Machine-learning estimates, not calculations

Compound	Theory	Remark	Work of separation per unit area [J m⁻²]
P63/mmc Ta2GaC(0001) on P63mc MgTe(11-20)	surrogate r2SCAN+rVV10	this method failed a lab check: work of separation	1.73